Rough figures, taken from calculations and perturbed at random

approximate HSE06 gives the Sr-Sr pair (Sr_Zr–Sr_Zr) in baddeleyite (ZrO₂) (remark: the host may rearrange around Sr_Zr–Sr_Zr(-2); the host may rearrange around Sr_Zr(0)) a binding energy of the complex ((Sr_Zr–Sr_Zr)²⁻ formed from Sr_Zr²⁻ + Sr_Zr⁰, positive = bound) of 1.09 eV.

approximate HSE06 gives the Ge-C pair (Ge_Si–Cᵢ) in Si a binding energy of the complex ((Ge_Si–Cᵢ)¹⁺ formed from Ge_Si⁰ + Cᵢ¹⁺, positive = bound) of 0.1 eV.

approximate HSE06 predicts that the C-O pair (C_Si–Oᵢ) in beta-Si₃N₄ in P6₃/m, no. 176 (remark: C_Si–O_i can rearrange into a lower defect; the host may rearrange around O_i(-2)) has a binding energy of the complex ((C_Si–Oᵢ)²⁻ formed from C_Si⁰ + Oᵢ²⁻, positive = bound) of 1.14 eV.

approximate HSE06 predicts that the N-Y pair (N_O–Y_Hf) in HfO₂ in Pca2₁, no. 29 has a binding energy of the complex ((N_O–Y_Hf)²⁺ formed from N_O³⁺ + Y_Hf¹⁻, positive = bound) of 0.84 eV.

approximate HSE06 predicts that Be on B's site next to C on B's site in h-BN in P63/mmc has a binding energy of the complex ((Be_B–C_B)⁰ formed from Be_B¹⁻ + C_B¹⁺, positive = bound) of 1.19 eV.

approximate HSE06 gives the Cl-Ga pair (Cl_Te–Ga_Cd) in CdTe a binding energy of the complex (neutral pair from neutral constituents, positive = bound) of 0.76 eV.

approximate HSE06 gives the Sr-vacancy pair (Sr_La–Va_La) in A-La₂O₃ (remark: Sr_La–v_La(+1) can rearrange into a lower defect; the host may rearrange around Sr_La–v_La(+1); a lower state of Sr_La–v_La(+1) may be missing; the host may rearrange around Sr_La(+1); the host may rearrange around v_La(0)) a binding energy of the complex (Fermi level at the host's own trapped hole's level, positive = bound) of 1.44 eV.

approximate HSE06 gives the Ga-N pair (Ga_As–N_As) in GaAs a binding energy of the complex (Fermi level in the middle of the gap, positive = bound) of 0 eV.

approximate HSE06 gives Al on Zn's site next to a vacancy of Te in ZnTe in F-43m (remark: Al_Zn–v_Te can rearrange into a lower defect; v_Te can rearrange into a lower defect) a binding energy of the complex ((Al_Zn–Va_Te)³⁺ formed from Al_Zn¹⁺ + Va_Te²⁺, positive = bound) of -1.26 eV.

approximate HSE06 predicts that F on O's site next to Ga on Mg's site in MgO in Fm-3m has a binding energy of the complex ((F_O–Ga_Mg)²⁺ formed from F_O¹⁺ + Ga_Mg¹⁺, positive = bound) of -0.64 eV.

approximate HSE06 predicts that the C-C pair (C_Si–C_Si) in quartz (SiO₂) in P3₂21, no. 154 has a binding energy of the complex ((C_Si–C_Si)¹⁺ formed from C_Si⁰ + C_Si¹⁺, positive = bound) of 1.16 eV.

approximate HSE06 gives the Cu-In pair (Cu_Zn–In_Zn) in ZnO a binding energy of the complex ((Cu_Zn–In_Zn)⁰ formed from Cu_Zn⁰ + In_Zn¹⁺ + e⁻, positive = bound) of 0.26 eV.